# Properties predicted by machine learning for possibly hypothetical materials (not calculations)

La-Y-Ga compound LaYGa2 (space group #38) by ML-r2SCAN -> N(E_F) 0.64 per eV per atom
ScNiCo2Sb2 (space group Pmn21) by ML-r2SCAN -> d(log moment)/d(log volume) 2.76